Surrogate-model predictions

| crystal | space group | system | method | result |
|---|---|---|---|---|
| 4H-SiC | - | single Ag atom replacing C and F occupying one Si site on neighbouring sites | estimated HSE06 | reaction energy gain for Ag_C(-1) + F_Si(+1) → Ag_C–F_Si(0) 4.22 eV |
| alpha-Al2O3 | - | nearest-neighbor pair of Te in place of one O atom and Sn substituting for Al | ML-predicted HSE06 | fixed-charge binding energy (q = +3) -0.5 eV |
| zinc-blende GaAs | F-43m | nearest-neighbour configuration of C substituting for As and the Ca-on-Ga substitution | ML-predicted HSE06 | binding energy of the complex formed via C_As(-1) + Ca_Ga(-1) → C_As–Ca_Ga(-2) -0.04 eV |
| beta-Si3N4 | P63/m | C_N substitutional defect in the first coordination shell of one Fe atom in an interstitial position | estimated HSE06 | reaction energy gain for C_N(0) + Fe_i(+1) → C_N–Fe_i(+1) 1.37 eV |
| c-Si | - | F_i-Mn_i pair | ML-HSE06 | binding energy with pair and constituents neutral 1.8 eV |
| wurtzite AlN | - | Sn on Al's site next to Zr on Al's site | ML-estimated HSE06 | binding energy associated with Sn_Al(-1) + Zr_Al(+1) → Sn_Al–Zr_Al(0) 1.19 eV |
| anatase TiO2 | I41/amd | substitutional Te on the O site and one Be atom in place of a host Ti atom side by side | ML-estimated HSE06 | binding energy at E_F = mid-gap 2.5 eV |
| bulk 2H-WS2 | - | Cl on the S sublattice next to Li at an interstitial site | estimated HSE06 | defect-pair binding energy for Cl_S(0) + Li_i(+1) + e⁻ → Cl_S–Li_i(0) 0.07 eV |
| zinc-blende ZnSe | F-43m | Ga_Zn substitution beside substitutional carbon on the selenium sublattice | ML-predicted HSE06 | pair binding energy at total charge +1 0.39 eV |
| β-Ga2O3 | - | extra Ni atom between lattice sites next to Ca on the Ga sublattice | estimated HSE06 | binding energy associated with Ca_Ga(-1) + Ni_i(+1) → Ca_Ga–Ni_i(0) 0.58 eV |
| ceria (CeO2) | Fm-3m | Al_Ce-Be_i complex | estimated HSE06 | binding energy (attraction positive) for Al_Ce(0) + Be_i(+2) → Al_Ce–Be_i(+2) 1.03 eV |
| monoclinic HfO2 | P21/c | Si atom occupying a Hf site paired with a Be interstitial | surrogate HSE06 | binding energy (positive if they attract) (Si_Hf(-2) + Be_i(0) → Si_Hf–Be_i(-2)) 1.38 eV |